Predictions of a model fitted to DFT for possibly hypothetical materials (not first-principles results)

With ML-r²SCAN+rVV10 and r²SCAN, we obtain for La₂SrTe₄ (I-42d, #122) a highest infrared intensity among the vibrational modes of 430 km/mol.

Calculations on Al₃BeN₄Na (P-1, #2) with ML-HSE06 hybrid DFT yield a total magnetic moment per atom of 0.000 Bohr magnetons per atom.

With ML-r²SCAN+rVV10, we obtain for B₄GaSb₅ (Imm2, #44) a minimum phonon thermal conductivity of 0.99 W/m-K.

With ML-r2SCAN meta-GGA, we obtain for SmTaSi3O10 (I212121) an optical reflectivity at photon energies below E_g of 0.080.